Neural-network predictions for known or invented materials (not first-principles results).

formula; method; remark; formation energy E_f [eV/atom]
amorphous As42Si9Se49; ML-r2SCAN+D3; a learned potential made the glass; -0.1
amorphous S₀.₅₅Sb₀.₃Se₀.₁₅; ML-r2SCAN+D3; a learned potential made the glass; -0.1
amorphous Si₀.₆₄Mg₀.₃La₀.₀₆O₁.₆₇; ML-r²SCAN; a learned potential made the glass; -3.0
amorphous Sb88Sc12 oxide; ML-r²SCAN; a learned potential made the glass; -1.9
amorphous Te₀.₆₄Ge₀.₃₃Si₀.₀₃; ML-r2SCAN+D3; a learned potential made the glass; 0.1
amorphous Sb15Ge13Ga9S63; ML-r2SCAN+D3; a learned potential made the glass; -0.3
amorphous Si₀.₆₁La₀.₂₃Ta₀.₁₆O₁.₉₆; ML-r²SCAN; a learned potential made the glass; -3.1
amorphous Al₀.₄Te₀.₃₂Sc₀.₂₈O₁.₆₆; ML-r²SCAN; a learned potential made the glass; -2.6
amorphous Si₀.₉Sc₀.₁O₁.₉₅; ML-r²SCAN; a learned potential made the glass; -3.0
amorphous Al63Y20As17 oxide; ML-r²SCAN; a learned potential made the glass; -3.1
amorphous Si₀.₆₂La₀.₃₈O₁.₈₁; ML-r²SCAN; a learned potential made the glass; -3.2
amorphous As oxynitride with 35% N; ML-r²SCAN; a learned potential made the glass; -1.2
amorphous Si₀.₉₇Mg₀.₀₃O₁.₉₇; ML-r²SCAN; a learned potential made the glass; -2.9
amorphous Ge₀.₈₇Al₀.₁₃O₁.₉₄; ML-r²SCAN; a learned potential made the glass; -2.2
amorphous Ge₀.₃₁Te₀.₃₁Se₀.₃Si₀.₀₈; ML-r2SCAN+D3; a learned potential made the glass; -0.1
amorphous La73S27 oxide; ML-r²SCAN; a learned potential made the glass; -3.3
amorphous silicon lanthanum yttrium oxynitride (Si₀.₃₄La₀.₃₃Y₀.₃₃O₁.₂₁₅N₀.₃₀₄); ML-r²SCAN; a learned potential made the glass; -3.1
amorphous aluminum silicon lanthanum oxynitride (Al₀.₅₆Si₀.₃₃La₀.₁₁O₁.₃₈₂N₀.₁₈₈); ML-r²SCAN; a learned potential made the glass; -2.9
amorphous Si78Ta16Ti6 oxynitride with 39% N; ML-r²SCAN; a learned potential made the glass; -2.1
amorphous Te₀.₇₈Si₀.₀₉Se₀.₀₈As₀.₀₅; ML-r2SCAN+D3; a learned potential made the glass; 0.1
amorphous Ge₀.₆₇Ti₀.₁₈La₀.₁₅O₁.₉₃; ML-r²SCAN; a learned potential made the glass; -2.5
amorphous tantalum aluminum oxynitride (Ta₀.₆₆Al₀.₃₄O₁.₈₂₂N₀.₂₂₅); ML-r²SCAN; a learned potential made the glass; -2.7
SiO₂-WO₃ glass (molar ratio 89:11); ML-r²SCAN; a learned potential made the glass; -2.8
amorphous Si85Mg11Ti4 oxide; ML-r²SCAN; a learned potential made the glass; -2.9
amorphous Sr59Al17Ga14Ti10 oxide; ML-r²SCAN; a learned potential made the glass; -3.0
amorphous As₀.₇₄Si₀.₁₇Ge₀.₀₉; ML-r2SCAN+D3; a learned potential made the glass; -0.1
amorphous silicon scandium lanthanum oxynitride (Si₀.₈₆Sc₀.₁La₀.₀₄O₁.₃₃₃N₀.₃₉₈); ML-r²SCAN; a learned potential made the glass; -2.5
amorphous As47Ta30Y23 oxide; ML-r²SCAN; a learned potential made the glass; -2.7
amorphous Sc55As36Al9 oxynitride with 40% N; ML-r²SCAN; a learned potential made the glass; -2.2
amorphous Si₀.₆₅Al₀.₂₅Y₀.₁O₁.₈₂; ML-r²SCAN; a learned potential made the glass; -3.0
amorphous As53Sr33Sc14 oxide; ML-r²SCAN; a learned potential made the glass; -2.6
Si₀.₆Sc₀.₂₂Ta₀.₁₈O₁.₂₃N₀.₅ glass; ML-r²SCAN; a learned potential made the glass; -2.5